# Output of a DFT surrogate for materials that may not exist (not simulated directly)

Formula & Symmetry & Method & Mean linear thermal expansion coefficient at 300 K from r2SCAN [×10⁻⁶ K⁻¹] \\
\hline
Zr₂BaNiO₆ & R3 & ML-r²SCAN, quasi-harmonic to first order & 8 \\